At the ML-r²SCAN+rVV10 level, RbLaSe2 (space group R-3m) shows a widest phonon gap of 1 cm-1.
According to ML-r²SCAN+rVV10, Sr2Te3 (space group #15) has a distance to the next conduction band of 0.09 eV.
According to ML-OFR2, BaPt3P (space group #129) has a states at Fermi level of 0.572 per eV per atom.
At the ML-r²SCAN+U shifted to the HSE06 gap level, LaSe2F11 (space group #72) shows a Abbe number of 49.2.